According to ML-r2SCAN, cubic Ag21Ga7Ir3Y4Zn9 in F-43m, No. 216 has a plasma frequency of 3.24 eV.
At the ML-r2SCAN level, triclinic Al4B14Ba21LaSn21 in P-1, No. 2 shows a plasma frequency of 1.30 eV.
According to ML-r2SCAN, tetragonal Ga6Ge4Hf5Si6Ta9 in I-42m, No. 121 has a plasma frequency of 2.55 eV.
At the ML-r2SCAN level, NiCo2 in Cmmm shows a plasma frequency of 7.09 eV.
At the ML-r2SCAN level, orthorhombic CuEr4Pd3 in Pmm2, No. 25 shows a plasma frequency of 4.13 eV.
According to ML-r2SCAN, orthorhombic AlV7 in Cmmm, No. 65 has a plasma frequency of 3.20 eV.
According to ML-r2SCAN, tetragonal CaCoFeS4 in P4_122, No. 91 has a plasma frequency of 0.87 eV.
At the ML-r2SCAN level, orthorhombic Ca6InPt5Y in Amm2, No. 38 shows a plasma frequency of 2.96 eV.
At the ML-r²SCAN+rVV10 level, monoclinic RuS3Te3WY6 in Pm, No. 6 shows a plasma frequency of 1.78 eV.
According to ML-r2SCAN, LaZrZn6 in P-6m2 has a plasma frequency of 3.60 eV.
According to ML-r2SCAN, orthorhombic CaCuPb3 in Cmmm, No. 65 has a plasma frequency of 4.46 eV.
At the ML-r2SCAN level, monoclinic GeNi4Ti in C2/m, No. 12 shows a plasma frequency of 3.60 eV.
At the ML-r2SCAN level, monoclinic AgNiTe4 in C2/m, No. 12 shows a plasma frequency of 4.63 eV.
According to ML-r2SCAN, cubic CrMn12SrTh31 in P-43m, No. 215 has a plasma frequency of 1.83 eV.
At the ML-r2SCAN level, cubic InMgSr2 in Fm-3m, No. 225 shows a plasma frequency of 4.10 eV.
According to ML-r2SCAN, monoclinic P2Pr in P2_1/c, No. 14 has a plasma frequency of 0.58 eV.
At the ML-r²SCAN+rVV10 level, monoclinic PtSe6Ta2 in C2/m, No. 12 shows a plasma frequency of 1.99 eV.
According to ML-r2SCAN, orthorhombic Al2CaRu in Cmcm, No. 63 has a plasma frequency of 4.24 eV.
At the ML-r2SCAN level, tetragonal Ge4PdRh3Zn2 in P-4m2, No. 115 shows a plasma frequency of 4.49 eV.
According to ML-r2SCAN, trigonal Ag9MgNi3Sr in P-3m1, No. 164 has a plasma frequency of 4.46 eV.
At the ML-r2SCAN level, orthorhombic HfMnSc26Si7 in Pmm2, No. 25 shows a plasma frequency of 1.27 eV.
At the ML-r2SCAN level, Y2VNi4Ge3 in P-4m2 shows a plasma frequency of 2.31 eV.
According to ML-r2SCAN, monoclinic CrNi3Rh in C2/m, No. 12 has a plasma frequency of 3.01 eV.
At the ML-r2SCAN level, BaCoMg2Ge in I4mm shows a plasma frequency of 2.39 eV.
At the ML-r2SCAN level, orthorhombic Ga5Ir2Sc in Immm, No. 71 shows a plasma frequency of 4.64 eV.
According to ML-r2SCAN, cubic HgPdSn in F-43m, No. 216 has a plasma frequency of 7.75 eV.
At the ML-r2SCAN level, Y3Pt2Zn3 in P-62m shows a plasma frequency of 4.05 eV.
At the ML-r2SCAN level, tetragonal BaNi6P2 in P4/mmm, No. 123 shows a plasma frequency of 3.28 eV.
According to ML-r²SCAN, from the Fermi surface, rhombohedral AgIr3Sc4 in R-3m, No. 166 has a directionally averaged Drude plasma energy of 4.36 eV.
According to ML-r2SCAN, orthorhombic Ga2MnPt2 in Pmmn, No. 59 has a plasma frequency of 4.99 eV.
At the ML-r2SCAN level, tetragonal Au3Ga4PtSr2 in P-4m2, No. 115 shows a plasma frequency of 4.94 eV.
At the ML-r2SCAN level, tetragonal Au4Ba2BiPd in I4/mcm, No. 140 shows a plasma frequency of 3.19 eV.